Estimates, from a fitted model

Columns: ML-estimated Debye temperature θ_D [K]; ML-estimated bulk modulus K [GPa]; ML-estimated volume per atom [Å^3]; ML-estimated enthalpy of formation from the elements [eV/atom]; ML-estimated melting point [kelvin]
Mn$_{0.95}$Cl$_{0.05}$Sb$_2$Tm (P4/nmm) 220, 62, 23.7, -0.68, 1468
Sr5In4Sn5 (P4nc) 200, 38, 31.1, -0.55, 1116
Ce$_3$SmTlSb$_{12}$Ru$_4$ 230, 80, 24.4, -0.64, 1451
Ce2Gd 140, 25, 33.5, -0.08, 1034
Hf$_{1.9}$Ti$_{0.1}$TeC 340, 150, 17.58, -1.0, 2649
Mn$_2$Al$_7$Ca$_3$ 440, 67, 19.33, -0.30, 1268
GdRhAl4Ge2 370, 100, 18.73, -0.66, 1508
Mn$_2$Co$_{0.6}$Ni$_{0.4}$Sn 320, 110, 14.54, -0.14, 1320
Bi$_2$C$_3$O$_9$ 300, 43, 12.95, -1.4, 946
Cu$_{1.08}$Ga$_{0.1}$Mn$_{0.83}$As$_{0.99}$ 270, 79, 15.31, -0.21, 1180
Ta$_2$V$_{3.06}$Si$_{0.94}$ (P6$_3$/mmc) 410, 200, 14.77, -0.35, 2284
VNbTiZr 230, 120, 18.28, -0.03, 1615
EuCa$_2$As$_2$ 260, 43, 28.7, -1.4, 1840
La6ZnAs15 270, 65, 24.0, -1.0, 1493
Y2Cr2C3 460, 160, 13.34, -0.43, 2019
Cu4SnAs10 290, 71, 20.8, -0.07, 894
PdBi$_2$Ta 160, 80, 22.8, -0.20, 1134
Lu0.7Sc0.3SnAu 260, 100, 23.2, -0.9, 1578
Ni$_2$KAs$_2$ 210, 40, 19.91, -0.43, 1161
ScSi$_4$Fe$_3$ 640, 170, 12.85, -0.53, 1627
Ag$_3$Fe$_2$MgBa$_2$As$_5$ 240, 58, 22.1, -0.54, 1285
Fe$_2$Ba 180, 45, 22.3, 0.20, 1084